ML-DFT-r2SCAN predicts that Rh$_{5}$PtGa$_{6}$ (Immm) has a predicted band gap of 0.00 eV.

ML-r2SCAN+rVV10 predicts that La$_{3}$TeAtBr$_{6}$ (P6$_{3}$mc) has an electron band mass of 7.8 m₀.

ML-DFT-r2SCAN gives the (02-21) surface of Ti3Ir3PtAlGe4 (R3m) an E$_{ads}$(O) from r2SCAN of -1.78 eV.

ML-r2SCAN, with HSE06's ε∞ predicts that BaCa$_{2}$As$_{2}$O$_{8}$ (P2$_{1}$2$_{1}$2) has a static ε$_{r}$ of 11.3.